compound; symmetry; system; method; result
MnGaSi; P4/mmm; neutral Si vacancy, Si-rich; ML-r2SCAN meta-GGA; ΔE_f without atomic relaxation 2.4 eV
Sr3SbN; P63/mmc; -; ML-r2SCAN+rVV10 shifted to the HSE06 gap; Δn(589 nm) 0.22
CaZrO3 (001) [Pnma] on top of Ba2ZrS4 (001) [I4/mmm]; -; -; ML-r2SCAN+rVV10; interfacial dipole energy 0.5 eV
HfWAu3O8; P21/c; -; ML-r2SCAN meta-GGA; C33 193 GPa
Li6OTe2; P-3m1; -; ML-r2SCAN shifted to the HSE06 gap; predicted E_onset − E_g 0.52 eV
Ca3(VO4)2; R-3m; -; ML-r2SCAN shifted to the HSE06 gap + spin-orbit coupling; photovoltaic efficiency limit of a 0.5 μm film from direct optical transitions 0 %
Zn8H8Cl2CuNO2; P-1; -; ML-r2SCAN+rVV10 shifted to the HSE06 gap; refractive index n (λ = 589 nm) 2.1
AuAg4Ga2; R-3m; -; ML-r2SCAN meta-GGA; ħω_p (intraband, unscreened) 7.1 eV